Surrogate-model predictions for possibly hypothetical materials:

ML-r2SCAN+rVV10 run on NiSi2(110)–1L-GaTe interface finished: unrelaxed work of separation = 0.34 J/m²
ML-r2SCAN+rVV10 run on Na2Al3ZnSiTe7 in P-1, neutral Te vacancy, Te-rich finished: formation energy = 2.28 eV
ML-r²SCAN run on Zn2WO4 (010) surface in Cmc21 finished: adsorption energy of F by r2SCAN = -0.87 eV
ML-HSE06 run on LaTa3N6 in P21/m finished: estimated band gap = 1.27 eV
an ML model of the study of a defect (r2SCAN+rVV10, against HSE06's band edges) run on SiTeS in P21/c, H_i (remark: further charges may be stable) finished: defect's formation energy in mid-gap, under the growth that favours it = 1.70 eV
ML-r²SCAN run on Y2ZnTe3 (10-11) surface in P-3m1 finished: surface energy = 0.34 J/m2
ML-r²SCAN run on Pr3Si2O7Cl3 in P21 (remark: without LO-TO splitting) finished: highest zone-center phonon = 1048 cm-1
ML-r2SCAN+U run on Sr6YFe(AlS3)6 in R-3, at 300 K finished: isotopically pure lattice thermal conductivity = 0.93 W/(m K)
an ML model of a dielectric-dependent hybrid+SOC run on KxNa1−xTaO3 (x = 0.5)/Ba0.5Sr0.5Hf0.5Ge0.5O3 (substrate: SrTiO3(001)) (remark: this method failed a lab check) finished: hole barrier from the first layer into the second = 0.05 eV
ML-r2SCAN+U run on AlMoO2(OH)2 in P21 finished: formation energy = -2.10 eV/atom
ML-HSE06 run on H24C25S3O9 in C2/c finished: electronic permittivity = 2.86
ML-HSE06+SOC run on GaAs1−xSbx (x = 0.1875)/AlAs1−xSbx (x = 0.125) (substrate: GaAs(001)) (remark: this method failed a lab check) finished: hole barrier from the first layer into the second = 0.60 eV
ML-r²SCAN run on GdPdV (20-21) surface in P-62m finished: surface energy = 1.38 J/m2
ML-r²SCAN run on GdBiF6 in Immm finished: electron effective mass = 2.20 m_e
ML-r2SCANh run on C12H22CaO14 (calcium D-gluconate) in Pnnm (remark: without LO-TO splitting) finished: highest zone-center phonon = 3557 cm-1
ML-r²SCAN run on Tb2N in P-3m1, neutral N vacancy, N-rich finished: formation energy = 4.28 eV
ML-r²SCAN run on PbMg2ZrO6 in R-3, temperature: 300 finished: mean lattice thermal conductivity with one isotope of each element at 300 K by the Boltzmann equation in r2SCAN = 7.2 W/(m K)
ML-r2SCAN+rVV10 with HSE06 band edges run on 4H SiC(0001)A covered by cubic SrMg(100) (remark: this method failed a lab check) finished: electron barrier = 1.80 eV
ML-HSE06+SOC run on AlAs1−xPx (x = 0.9375)/AlxGa1−xAs (x = 0.5625) (substrate: GaAs(001)) (remark: this method failed a lab check) finished: electron barrier from the first layer into the second = 0.66 eV
an ML model of the study of adsorption in HSE06 (starting from r2SCAN's structures) run on MgZnSi2P4 in I-4, (100) surface finished: adsorption energy of S by HSE06 = -1.56 eV
ML-r2SCAN+rVV10 run on tetragonal CuGaSe2(110) with a tetragonal TaAs(103) overlayer (remark: this method failed a lab check) finished: work of separation = 0.71 J/m²
ML-r²SCAN run on Sr2HfSnO7 in P3m1 finished: formation energy = -2.67 eV/atom
ML-r2SCAN+rVV10 with HSE06 band edges run on Pnma SrRuO3(100) on C2/m Zn2V2O7(110) (remark: this method failed a lab check) finished: electron barrier = 0.56 eV
ML-r2SCAN+rVV10 run on Cs2SrBr4 in Pnma finished: hole mass = 3.8 m_e
ML-r2SCAN with HSE06 band edges run on Si(111) contacted by EuSi2 (remark: this method failed a lab check) finished: electron barrier = 0.54 eV
ML-r2SCAN+U run on YWO4 in C2, neutral v_O, O-rich chemical potentials finished: formation energy = 5.28 eV
ML-HSE06 run on IrAlTe in Pbca, v_Al (remark: further charges may be stable) finished: transition level above valence band (+1/0) = 0.32 eV
ML-r²SCAN run on MgTi2Al20 in Fd-3m finished: formation energy = -0.14 eV/atom
ML-r2SCAN+rVV10 with HSE06 band edges run on P63/mmc WSe2(0001) on R-3m LaCuO2(01-12) finished: valence offset (film less substrate) = 0.42 eV
ML-r2SCAN with HSE06 band edges run on calcium ferrite-type strontium scandate, Cl_O, in the growth environment that most promotes this defect (remark: further charges may be stable) finished: formation energy with Fermi level in mid gap = 0.95 eV
ML-r2SCAN+rVV10 run on amorphous zirconium niobium aluminum oxide (Nb/(Zr+Nb+Al) = 0.34, Al/(Zr+Nb+Al) = 0.32) (remark: a learned potential made the glass) finished: density = 4.59 g/cm³
ML-r2SCAN+rVV10 run on a-Ge-Se-Te-Sb (24 at.% Se, 9 at.% Te and 7 at.% Sb, balance Ge) (remark: a learned potential made the glass) finished: Young's modulus = 43.4 GPa